Learned estimates of DFT results for possibly hypothetical materials (not calculations)

ML-RPBE gives a (110) slab of hafnium tin sulfide (HfSn2S3) (Immm, orthorhombic) a work function φ of 3.96 eV.
ML-r²SCAN gives zirconium tin carbide (Zr6Sn2C5) (P-3m1, trigonal) a bulk modulus B of 161 GPa.
ML-HSE06 + spin-orbit coupling predicts that GaAs1−xSbx (x = 0.6875)/AlP1−xSbx (x = 0.875) on InP(001) (remark: this method failed a lab check) has a conduction band offset (second layer relative to the first layer) of 0.20 eV.
ML-HSE06 gives Al2BeSiTe3As6 (P-4, tetragonal) an ε_inf of 9.5.
ML-r2SCAN+rVV10 predicts that amorphous Hf58La27Zr9Si6 oxide (remark: a learned potential made the glass) has a density ρ of 7.76 g cm⁻³.
ML-r²SCAN predicts that Mg2CaTeO6 (R3, rhombohedral) (remark: without LO-TO splitting) has an ω_max(Γ) of 711 cm⁻¹.
ML-r2SCAN+rVV10 with HSE06 band edges predicts that the single-layer TiS3/TiTe2 interface (remark: this method failed a lab check) has an electron injection barrier of 0.41 eV.
ML-r²SCAN predicts that zirconium gallium sulfide (Zr4GaS3) (Pm-3m, cubic) has a bulk modulus B of 126 GPa.